Task: estimate the ML-r2SCAN meta-GGA result for Pd$_3$Ca$_2$As$_2$ (No. 160).
Answer: ε$_2$ at 633 nm 11.7